Neural-network predictions:

B1 KI(110)/monoclinic Lu₂WO₆(001) interface / ML-r2SCAN+rVV10 with HSE06 band edges / conduction band offset of the film with respect to the substrate 1.46 eV